Machine-learning estimates, not calculations

With ML-r²SCAN+rVV10, we obtain for Cmmm BiTi$_{8}$O$_{7}$ (010) deposited on Fm$\bar{3}$m Pd (100) a work of separation of 3.29 J/m².
Calculations on Zr (0001)/TiO$_{2}$ (001) (anatase type) with ML-r²SCAN+rVV10 (remark: this method failed a lab check: a work of adhesion's change between two substrates) yield a work of separation of 2.81 J/m².
With ML-r²SCAN+rVV10, we obtain for P2/c MgWO4(110) on P41212 TeO2(100) a work of separation of 0.98 J/m².
Calculations on P6$_{3}$/mmc VP (10$\bar{1}$0) deposited on P$\bar{6}$m2 WN (10$\bar{1}$2) with ML-r²SCAN+rVV10 yield a work of separation of 3.59 J/m².
With ML-r²SCAN+rVV10, we obtain for Pm-3n Nb3Sn(110) on Pm-3m TiRe(110) a work of separation of 5.26 J/m².
With ML-r²SCAN+rVV10, we obtain for Immm Na$_{2}$PtO$_{2}$ (011) deposited on R$\bar{3}$c Al$_{2}$O$_{3}$ (01$\bar{1}$2) a work of separation of 0.79 J/m².
Calculations on Pm$\bar{3}$m CoAl (110) deposited on I4/mcm V$_{5}$Si$_{3}$ (110) with ML-r²SCAN+rVV10 yield a work of separation of 4.4 J/m².
Calculations on P$\bar{6}$m2 LiPd (10$\bar{1}$1) deposited on Fm$\bar{3}$m Rh (100) with ML-r²SCAN+rVV10 yield a work of separation of 3.57 J/m².
With ML-r²SCAN+rVV10, we obtain for Fm$\bar{3}$m Pb (110) deposited on Pm$\bar{3}$m Ni$_{3}$Si (100) a work of separation of 2.86 J/m².
With ML-r²SCAN+rVV10, we obtain for Im$\bar{3}$m Li (100) deposited on Im$\bar{3}$m K (110) a work of separation of 0.4 J/m².
Calculations on P6/mmm MgB$_{2}$ (10$\bar{1}$1) deposited on I$\bar{4}$2m NiSi$_{3}$P$_{4}$ (100) with ML-r²SCAN+rVV10 (remark: this method failed a lab check: work of separation) yield a work of separation of 1.71 J/m².
Calculations on I4/mcm Ta$_{2}$Ni (211) deposited on Im$\bar{3}$m Na (110) with ML-r²SCAN+rVV10 yield a work of separation of 1.49 J/m².
With ML-r²SCAN+rVV10, we obtain for Im$\bar{3}$m Na (110) deposited on P6$_{3}$/mmc Pt$_{2}$B (10$\bar{1}$0) a work of separation of 1.97 J/m².
Calculations on C2/m TaAs2(10-1) on P4/mmm FePt(001) with ML-r²SCAN+rVV10 yield a work of separation of 3.58 J/m².
With ML-r²SCAN+rVV10, we obtain for R$\bar{3}$ Y$_{6}$WO$_{12}$ (10$\bar{1}$1) deposited on R3m KBrO$_{3}$ (11$\bar{2}$0) a work of separation of 0.98 J/m².
Calculations on P6$_{3}$/mmc CuS (0001) deposited on I4/mcm Zr$_{2}$Ni (101) with ML-r²SCAN+rVV10 yield a work of separation of 4.47 J/m².
Calculations on Pm$\bar{3}$m RuAl (100) deposited on Fd$\bar{3}$m ScNi$_{2}$ (111) with ML-r²SCAN+rVV10 yield a work of separation of 4.82 J/m².
With ML-r²SCAN+rVV10, we obtain for Pnma SrRuO$_{3}$ (010) deposited on P4/mmm CuAu (001) a work of separation of 3.01 J/m².
Calculations on Pm$\bar{3}$m TmMg (110) deposited on Fm$\bar{3}$m Xe (110) with ML-r²SCAN+rVV10 (remark: this method failed a lab check: work of separation) yield a work of separation of 0.42 J/m².
Calculations on Fm$\bar{3}$m Ag (111) deposited on F$\bar{4}$3m InP (110) with ML-r²SCAN+rVV10 (remark: this method failed a lab check: work of separation) yield a work of separation of 1.21 J/m².
Calculations on Pt (111)/orthorhombic perovskite-type YAlO$_{3}$ (100) with ML-r²SCAN+rVV10 (remark: this method failed a lab check: a work of adhesion's change between two substrates) yield a work of separation of 1.41 J/m².
With ML-r²SCAN+rVV10, we obtain for P4/mmm NbRu (111) deposited on P4/nmm PrOI (001) (remark: this method failed a lab check: work of separation) a work of separation of 0.77 J/m².
With ML-r²SCAN+rVV10, we obtain for Pm$\bar{3}$m YB$_{6}$ (110) deposited on C2/m Nb$_{2}$Se (001) a work of separation of 1.41 J/m².
With ML-r²SCAN+rVV10, we obtain for Fm-3m Pd(110) on Cmcm TiSi2(010) a work of separation of 4.36 J/m².